Estimates, from a fitted model

For each compound: ML-estimated in-plane lattice constant [angstroms]; ML-estimated Young's modulus [GPa]
Co6Te3Br2O12 [P42/mbc, tetragonal] | 6.54, 72
Bi2Te2.7O0.3 [R-3m, rhombohedral] | 4.303, 49.9
Cu0.96Ni0.04Rh2S4 [Fd-3m, cubic] | 10.11, 88
La3InNiTe7 [P63, hexagonal] | 11.31, 53
HfCu0.19Al1.81 [P63/mmc] | 5.559, 193
ScRbTe2 [R-3m, rhombohedral] | 4.282, 48.2
Mg0.94Cd0.06As4 [P41212, tetragonal] | 6.62, 66
BaFeGe [P4/nmm, tetragonal] | 4.318, 47.0
LaCuAs3 [I4mm] | 5.073, 104
Co7Hf3 [P63/mmc, hexagonal] | 6.134, 196
LiEr(WO4)2 [I41/a, tetragonal] | 5.279, 105
KCs6TaO6 [R-3m, rhombohedral] | 9.98, 30.0
DyLi0.75Sc0.25Si [I4/mmm, tetragonal] | 6.51, 116
Ba3Ta2Cd0.89Ni0.11O9 [P-3m1, trigonal] | 5.813, 181
Fe0.1275Pd0.0425ZrSe2 [P-3m1, trigonal] | 4.173, 62
Cr2As2Au [I4/mmm] | 3.834, 109
Cs3Sb2Cl4.97I4.03 [P-3m1, trigonal] | 7.72, 17.9
YbMn2Ga [Fm-3m] | 6.35, 108
Eu2Y [Fd-3m] | 7.31, 25.4
TmSCl [P4/nmm, tetragonal] | 4.356, 49.2
Sr10(PS4)6(SH)2 [P63/m, hexagonal] | 10.47, 44.0
CsZnAs [P63/mmc] | 4.313, 53
Sn0.8Sb0.2Au [P63/mmc, hexagonal] | 4.665, 63
GeSbS3 [R-3, rhombohedral] | 6.98, 35.6
ZrGeGaCo [Fm-3m, cubic] | 6.77, 190
Rb2LaSi2 [I4/mmm, tetragonal] | 6.85, 32.5
CeCr2In [Fm-3m, cubic] | 6.54, 87
ErTaAs [P4/nmm, tetragonal] | 3.935, 153
Sm2SiSn [P63/mmc] | 4.772, 106
K3SmFe3C12S12F [P6322, hexagonal] | 10.64, 27.1
CaHF (calcium hydride fluoride) [P4/nmm, tetragonal] | 4.013, 93
K2Zn6S7 [P42nm] | 8.57, 55